About these data: all values are estimated by a machine-learned model of the named method and are neither calculated nor measured. Some random noise has been added.

The entry for β-Si3N4 with Ti at an interstitial site sitting right next to Sb substituting for Si records the surrogate HSE06 neutral complex binding energy as 0.5 eV.
The table lists the surrogate HSE06 defect-pair binding energy for the 1NN complex of an interstitial Pt atom with substitutional As on the Se site in ZnSe (remark: all defects neutral) as about 2.6 eV.
For a single P atom replacing Hf next to C at an interstitial site in HfO2 (Pca21), the neutral-pair binding energy at the surrogate HSE06 level of theory is about 5.2 eV.
Within the surrogate HSE06 approximation, the neutral-pair binding energy for 4H-SiC with Bi occupying one C site sitting right next to a single Ti atom replacing Si takes the value about 1.4 eV.
With surrogate HSE06, the neutral-state binding energy for the nearest-neighbour pair of one Zn atom in an interstitial position and the P_Zr substitutional defect in ZrSiO4 (I41/amd) is 4.4 eV.
